Estimated by a model fitted to DFT

ML-predicted r2SCAN+rVV10 gives the V(100)/CrSb(10-10) interface an ideal work of separation of 3.02 J/m².
ML-predicted r2SCAN+rVV10 predicts that the CuAl2(110)/TaIr3(111) interface has an ideal work of separation of 4.57 J/m².
ML-predicted r2SCAN+rVV10 gives the NdZn(100)/LuS(100) interface an ideal work of separation of 2.02 J/m².
ML-predicted r2SCAN+rVV10 predicts that the interface between Pb(111) and Nb2C(0001) (anti-CdI2 structure) (remark: this method has passed no lab check, and failed one on pairs that react) has an ideal work of separation of 2.65 J/m².
ML-predicted r2SCAN+rVV10 gives the interface between Li(110) and YTaO4(010) (M′-fergusonite structure) (remark: this method failed a lab check: a work of adhesion's change between two substrates) an ideal work of separation of 1.18 J/m².
ML-predicted r2SCAN+rVV10 predicts that the Cu3Sn(100)/ZrGe(010) interface has an ideal work of separation of 2.25 J/m².
ML-predicted r2SCAN+rVV10 gives the Ru(0001)/tetragonal BaTiO3(210) interface (remark: this method failed a lab check: work of separation) an ideal work of separation of 1.56 J/m².
ML-predicted r2SCAN+rVV10 gives the interface between Mg(0001) and YB6(111) (calcium hexaboride structure) (remark: this method has passed no lab check, and failed one on pairs that react) an ideal work of separation of 1.19 J/m².